Estimated by a model fitted to DFT

* zinc blende aluminum arsenide (F-43m), complex of a Hf substitutional on Al and a N substitutional on As: estimated hybrid DFT (HSE06) binding energy of the complex (positive = bound) for neutral defects 0.55 eV
* monoclinic HZO (HfZrO4) (Pc), complex of an O-on-Zr antisite defect and a Ta substitutional on Hf, compositionally ordered alloy: ML-hybrid DFT (HSE06) binding energy of the complex (positive = bound) for Fermi level at the conduction band minimum -0.5 eV
* monoclinic hafnium oxide (P2_1/c), complex of a Lu substitutional on Hf and N in an interstitial position: ML-hybrid DFT (HSE06) binding energy of the complex (positive = bound) for Lu(Hf) (q = -1) + N(i) (q = +3) -> (Lu(Hf)–N(i)) (q = +2) 1.11 eV
* monoclinic IGZO (InGaZnO4) (P2/m), complex of a Be substitutional on Ga and an In-on-Ga antisite defect, compositionally ordered alloy: ML-estimated hybrid DFT (HSE06) binding energy of the complex (positive = bound) for Be(Ga) (q = +1) + In(Ga) (q = 0) -> (Be(Ga)–In(Ga)) (q = +1) 0.35 eV